crystal, method, remark, result
"InxAl1−xN (x = 0.25)/AlxGa1−xN (x = 0.5) interface, pseudomorphic on GaN(0001)", ML-HSE06 + spin-orbit coupling, this method failed a lab check, conduction band offset (Al0.5Ga0.5N relative to In0.25Al0.75N) 0.53 eV
"AlxGa1−xN (x = 0.6875)/InxAl1−xN (x = 0.375) interface, pseudomorphic on GaN(0001)", ML-HSE06 + spin-orbit coupling, this method failed a lab check, conduction band offset (In0.375Al0.625N relative to Al0.6875Ga0.3125N) -1.23 eV
Si0.65625Ge0.34375/In0.0625Al0.3125Ga0.625As on InP(001), ML-HSE06 + spin-orbit coupling, this method failed a lab check, conduction band offset (In0.0625Al0.3125Ga0.625As relative to Si0.65625Ge0.34375) 0.48 eV
"In0.5625Ga0.4375As0.9375P0.0625/Al0.6875Ga0.3125As0.5625Sb0.4375 interface, pseudomorphic on GaSb(110)", ML-HSE06 + spin-orbit coupling, this method failed a lab check, conduction band offset (Al0.6875Ga0.3125As0.5625Sb0.4375 relative to In0.5625Ga0.4375As0.9375P0.0625) 1.02 eV
"Al0.125Ga0.875P0.625Sb0.375/Al0.625Ga0.375As0.375Sb0.625 interface, pseudomorphic on GaAs(001)", ML-HSE06 + spin-orbit coupling, this method failed a lab check, conduction band offset (Al0.625Ga0.375As0.375Sb0.625 relative to Al0.125Ga0.875P0.625Sb0.375) -0.17 eV
"GaAs/InAs1−xPx (x = 0.75) interface, pseudomorphic on GaAs(001)", ML-HSE06 + spin-orbit coupling, this method failed a lab check, conduction band offset (InAs0.25P0.75 relative to GaAs) -0.25 eV
In0.5Ga0.5P/AlAs on InP(001), ML-HSE06 + spin-orbit coupling, this method failed a lab check, conduction band offset (AlAs relative to In0.5Ga0.5P) 0.12 eV
In0.875Ga0.125As0.125P0.875/Hg0.0625Mg0.9375S on GaSb(001), ML-HSE06 + spin-orbit coupling, this method failed a lab check, conduction band offset (Hg0.0625Mg0.9375S relative to In0.875Ga0.125As0.125P0.875) 0.71 eV
"In0.5Ga0.5As0.25P0.75/Cd0.3125Mg0.6875S0.4375Se0.5625 interface, pseudomorphic on Ge(110)", ML-HSE06 + spin-orbit coupling, this method failed a lab check, conduction band offset (Cd0.3125Mg0.6875S0.4375Se0.5625 relative to In0.5Ga0.5As0.25P0.75) 0.04 eV
"InAs/In0.9375Ga0.0625As0.3125P0.6875 interface, pseudomorphic on AlSb(110)", ML-HSE06 + spin-orbit coupling, this method failed a lab check, conduction band offset (In0.9375Ga0.0625As0.3125P0.6875 relative to InAs) 0.16 eV
"InP1−xSbx (x = 0.375)/AlxGa1−xSb (x = 0.9375) interface, pseudomorphic on In0.8125Ga0.1875P(110)", ML-HSE06 + spin-orbit coupling, this method failed a lab check, conduction band offset (Al0.9375Ga0.0625Sb relative to InP0.625Sb0.375) 0.35 eV
"InxGa1−xSb (x = 0.1875)/InAs1−xPx (x = 0.5) interface, pseudomorphic on InAs(110)", ML-HSE06 + spin-orbit coupling, this method failed a lab check, conduction band offset (InAs0.5P0.5 relative to In0.1875Ga0.8125Sb) -0.72 eV